Estimated by a model fitted to DFT

cubic diindium trioxide, carbon-lithium pair (C<sub>O</sub>–Li<sub>i</sub>) by surrogate HSE06 (remark: shallow levels aren't counted) → charge-state transition level (0/+) referenced to the VBM 2.56 eV
calcium difluoride (CaF<sub>2</sub>) in Fm-3m, No. 225, germanium-niobium pair (GeCa–NbCa) by ML-HSE06 (remark: shallow levels aren't counted) → charge-state transition level (2-/-) referenced to the VBM 7.9 eV
baddeleyite-type hafnium(IV) oxide, selenium-hydrogen pair (Se<sub>O</sub>–H<sub>i</sub>) by estimated HSE06 (remark: shallow levels aren't counted) → charge-state transition level (5+/7+) referenced to the VBM 0.56 eV
quartz (silicon(IV) oxide) in P3<sub>2</sub>21, No. 154, pair made of a substitutional phosphorus impurity at the silicon site and the vanadium interstitial by ML-estimated HSE06 (remark: shallow levels aren't counted) → charge-state transition level (2-/-) referenced to the VBM 7.6 eV
ordered Hf<sub>0.5</sub>Zr<sub>0.5</sub>O<sub>2</sub> in Pc, No. 7, arsenic-yttrium pair (AsHf–YHf), chemically ordered alloy by ML-estimated HSE06 (remark: shallow levels aren't counted) → charge-state transition level (0/+) referenced to the VBM 0.59 eV